Predictions of a model fitted to DFT for real and hypothetical materials (not simulated directly):

With ML-DFT-r2SCAN, we obtain for Mo2NiB2 (Cm) an estimated energy gap of 0.00 eV.
With ML-DFT-r2SCAN, we obtain for Cr1 N2 V1 (P-6m2, No. 187) an estimated energy gap of 0.00 eV.